Predictions of a model fitted to DFT for materials that may not exist:

crystalline HfW on an Al2O3 substrate by ML-r²SCAN (remark: a learned potential made the glass) -> unrelaxed work of separation 3.88 J/m²
HgBaO4 in C2, (10-1) surface by ML-r²SCAN -> ionization potential 5.28 eV
Mo(110) on NaCl(001) by ML-r2SCAN+rVV10 (remark: this method failed a lab check) -> work of separation 0.45 J/m²
ScKS2 in R-3m by ML-r²SCAN -> static dielectric constant 12.8
Bi9CsSe3I21Br3 in Imm2 by ML-HSE06 -> predicted band gap 2.03 eV
amorphous SiO2/HfO2 gate stack with 50% Lu–50% W oxide dipole layer by ML-r²SCAN (remark: a learned potential made the glass; this method failed a lab check; the HfO2 is largely crystalline) -> threshold shift -0.099 V
LuBrO4·3H2O in P6_3mc by ML-r2SCAN and r2SCAN+rVV10 -> electronic permittivity 2.70
amorphous Sb20Si15Te38Se27 by ML-r2SCAN with HSE06's shift (remark: a learned potential made the glass; this method failed a lab check) -> predicted Tauc gap 1.15 eV
single-layer ZrS2 on a Rh(111) electrode by ML-r2SCAN+rVV10 -> unrelaxed work of separation 1.92 J/m²
NiFeMnGeTe6 in P-3m1 by ML-r2SCAN+rVV10 -> bulk modulus 38.2 GPa
CoTc on a HfO2 substrate by ML-r²SCAN (remark: a learned potential made the glass; this method failed a lab check) -> effective work function 4.23 eV
Ag5Y8 in P-4m2 by ML-r²SCAN -> predicted band gap 0.00 eV
crystalline Mo3Ru on an Al2O3 substrate by ML-r²SCAN (remark: a learned potential made the glass) -> unrelaxed work of separation 2.31 J/m²
a-Ge0.31As0.31Se0.38 by ML-r2SCAN+rVV10 (remark: a learned potential made the glass) -> density 4.65 g/cm³
interface of In0.75Al0.1875Ga0.0625As0.75Sb0.25 with InAs, strained to GaSb (001) by ML-HSE06 + spin-orbit coupling (remark: this method failed a lab check) -> hole barrier from the first layer into the second 0.14 eV
In3La5 in I4/mcm, In_La + La_In antisite pair, charge: 0 by ML-r²SCAN -> energy to exchange two nearby atoms 1.15 eV
Co0.65B0.3P0.05 amorphous alloy by ML-r²SCAN (remark: a learned potential made the glass; the modulus is about 15% above a fully relaxed glass's) -> Young's modulus 205 GPa
SiCo4Re3 in Im-3m, (211) surface by ML-r²SCAN -> surface energy 2.33 J/m²
single-layer GaS on a Cu3Au(111) electrode by ML-r2SCAN+rVV10 with HSE06 band edges (remark: this method failed a lab check) -> electron barrier 0.63 eV
Fe0.9P0.1 amorphous alloy by ML-r²SCAN (remark: a learned potential made the glass) -> density 7.37 g/cm³
BaSi2S5 in Fd-3m by ML-r2SCAN+rVV10 -> formation energy -1.28 eV per atom
BL AgC3NH4I by ML-r2SCAN+rVV10 (remark: this method failed a lab check) -> work of separation 0.249 J/m²
ordered In0.2Al0.8P in Imm2, interstitial phosphorus by ML-r2SCAN with HSE06 band edges (remark: further charges may be stable) -> transition level above valence band (0/-1) 1.36 eV
Ta11CrC12 in R32 by ML-r²SCAN -> shear modulus 228 GPa